Tl(0001) on Al2O3(01−12) (corundum structure)
functional: ML-r2SCAN+rVV10 with HSE06 band edges
Ec − EF at the interface: 3.73 eV